Learned estimates of DFT results for known or invented materials.

| Formula | Space group | Functional | Remark | Result |
|---|---|---|---|---|
| SbBiO3 | P-1 | ML-r²SCAN+rVV10 | - | estimated electronic band gap 2.3 eV |
| amorphous SiO2/HfO2 stack with an oxide layer whose cations are 75% yttrium and 25% phosphorus | - | ML-r²SCAN | a learned potential made the glass; this method failed a lab check; the HfO2 is largely crystalline | Vth shift -0.34 V |
| film of InOs on a-ZrO2, with 7 O/nm² at the interface | - | ML-r²SCAN | a learned potential made the glass | unrelaxed W_sep 2.2 J/m² |
| amorphous SiO2/HfO2 with an oxide layer of 75% In and 25% Sm | - | ML-r²SCAN | a learned potential made the glass; this method failed a lab check; the HfO2 is largely crystalline | Vth shift -0.24 V |